compound, symmetry, system, method, remark, result
ZnBeSe2, I-42d, "Al incorporated on the Be sublattice (AlBe), at the chemical potential limit most favorable to the defect", ML-r2SCAN with HSE06 band edges, further charges may be stable, midgap formation energy 0.25 eV
magnesium fluoride, P42/mnm, "Zn incorporated on the Mg sublattice (ZnMg), at the chemical potential limit most favorable to the defect", ML-r2SCAN with HSE06 band edges, further charges may be stable, midgap formation energy 0.16 eV
Ga2Ru3O9, P63/m, Zn on Ga's site, "an ML model of the study of a defect (r2SCAN, against HSE06's band edges, with one trapped carrier's self-interaction removed)", further charges may be stable, "formation energy of the defect with the Fermi level at mid-gap, under growth conditions that favour it 0.78 eV"
Mo2Se3O, P3m1, "Se interstitial (Se_i), at the chemical potential limit most favorable to the defect", ML-r2SCAN+rVV10 with HSE06 band edges, further charges may be stable, midgap formation energy 3.80 eV
Rb4La3YS8, R-3m, "Y vacancy (VY), at the chemical potential limit most favorable to the defect", ML-r2SCAN+rVV10 with HSE06 band edges, further charges may be stable, midgap formation energy 2.75 eV
CaSn(BO3)2, R-3, "F incorporated on the O sublattice (FO), at the chemical potential limit most favorable to the defect", ML-r2SCAN with HSE06 band edges, further charges may be stable, midgap formation energy 0.87 eV
LaV3O9, P21/m, "Mn at an interstitial site (Mn_i), at the chemical potential limit most favorable to the defect", ML-r2SCAN with HSE06 band edges, further charges may be stable, midgap formation energy 0.74 eV
SnS, Pnma, "N on S's site, in the growth that favours it most", ML-r2SCAN+rVV10 with HSE06 band edges, further charges may be stable, midgap formation energy 2.00 eV
ZnGaSbTe, R3m, K at an interstitial site (K_i), "an ML model of the study of a defect (r2SCAN+rVV10, against HSE06's band edges)", further charges may be stable, "formation energy of the defect with the Fermi level at mid-gap, under growth conditions that favour it 2.40 eV"
LiInTeS, Cc, "Te on S's site, in the growth that favours it most", ML-r2SCAN+rVV10 with HSE06 band edges, further charges may be stable, midgap formation energy 0.04 eV
Mg2NF, I41/amd, "Co incorporated on the Mg sublattice (CoMg), at the chemical potential limit most favorable to the defect", ML-r2SCAN with HSE06 band edges, further charges may be stable, midgap formation energy 1.71 eV
zinc difluoride, P42/mnm, "S incorporated on the F sublattice (SF), at the chemical potential limit most favorable to the defect", ML-r2SCAN with HSE06 band edges, further charges may be stable, midgap formation energy 2.40 eV